These calculated values have been blurred a little, so none is exact

1. silicon-I, complex of an interstitial nickel atom and substitutional bismuth: approximate HSE06 binding energy of the complex (Fermi level at the conduction band minimum, positive if bound) -0.47 eV
2. monoclinic hafnium oxide [P21/c, no. 14], complex of an interstitial hydrogen atom and tungsten substituting for hafnium: approximate HSE06 binding energy of the complex (W_Hf• + H_i′ → (W_Hf-H_i)×, positive if bound) 1.2 eV
3. α-Al2O3 [R-3c], C on Al's site next to Hf on Al's site: approximate HSE06 (remark: C_Al–Hf_Al(0) has rearranged away from the named sites) binding energy of the complex (C_Al′ + Hf_Al• → (C_Al-Hf_Al)×, positive if bound) 1.46 eV
4. 2H-molybdenum disulfide [P63/mmc, no. 194], complex of titanium substituting for molybdenum and carbon substituting for sulfur: approximate HSE06 binding energy of the complex (C_S× + Ti_Mo′′ → (C_S-Ti_Mo)′′, positive if bound) -0.19 eV
5. 4H-silicon carbide [P63mc, no. 186], complex of phosphorus substituting for silicon and magnesium substituting for silicon: approximate HSE06 binding energy of the complex (neutral pair from neutral constituents, positive if bound) 3.2 eV
6. wurtzite aluminum nitride [P63mc, no. 186], complex of the nitrogen self-interstitial and sulfur substituting for nitrogen: approximate HSE06 (remark: the host may rearrange around S_N–N_i(-2)) binding energy of the complex (S_N• + N_i′′′ → (S_N-N_i)′′, positive if bound) 1.78 eV
7. beta-gallium oxide [C2/m, no. 12], complex of titanium substituting for gallium and nitrogen substituting for oxygen: approximate HSE06 (remark: N_O–Ti_Ga(+4) may not be converged) binding energy of the complex (N_O••• + Ti_Ga• → (N_O-Ti_Ga)••••, positive if bound) -1.53 eV
8. beta-Si3N4 [P63/m], C on Si's site next to a vacancy of N: approximate HSE06 (remark: C_Si–v_N can rearrange into a lower defect) binding energy of the complex (C_Si′ + V_N′ → (C_Si-V_N)′′, positive if bound) 2.21 eV
9. monoclinic ZrO2 [P21/c], Hf on Zr's site next to N on O's site: approximate HSE06 (remark: Hf_Zr–N_O(+5) may not be converged) binding energy of the complex (Hf_Zr× + N_O••••• → (Hf_Zr-N_O)•••••, positive if bound) 0.21 eV
10. bixbyite In2O3 [Ia-3], C on O's site next to Mg on In's site: approximate HSE06 (remark: C_O–Mg_In(+3) has rearranged away from the named sites) binding energy of the complex (neutral pair from neutral constituents, positive if bound) 3.68 eV
11. wurtzite gallium nitride [P63mc, no. 186], complex of tin substituting for gallium and scandium substituting for gallium: approximate HSE06 binding energy of the complex (Fermi level at the conduction band minimum, positive if bound) -0.06 eV
12. wurtzite zinc oxide [P63mc, no. 186], complex of a vacancy on the zinc sublattice and a vacancy on the zinc sublattice: approximate HSE06 (remark: v_Zn–v_Zn(-4) may not be converged) binding energy of the complex (V_Zn′′ + V_Zn′′ → (V_Zn-V_Zn)′′′′, positive if bound) -1.19 eV